Provenance: each value below was estimated by a machine-learned model emulating the named method, and none was calculated or measured. Some random noise has been added.

Evaluating the relaxed adhesion energy (work per area to split the interface, minimized over which surface keeps the impurity) for the interface between Ru(0001) and baddeleyite-type HfO2(001) containing P impurities at 1.3e15 cm⁻² (remark: not checked against measurements) with surrogate r2SCAN gives about 0.2 J/m².
Entry for the Ga(010)/wurtzite-type BeO(11-20) stack with O at 0.75 monolayer coverage between the layers (remark: not checked against measurements): surrogate r2SCAN work of separation = 0.9 J/m2.
Applied to As substituting for Si at the buried interface of PtGe2-covered Si(110) (remark: an idealized interface), surrogate r2SCAN gives the interfacial dopant segregation energy as about -0.8 eV.
This section concerns a layer of CuPd(110) on a substrate of In2O3(110) (bixbyite structure) with 5.5e14 atoms/cm² of N sandwiched between them (remark: not checked against measurements), whose film-substrate work of separation (including relaxation, with the impurity remaining on the surface where it is more stable) in surrogate r2SCAN is 0.1 J/m².
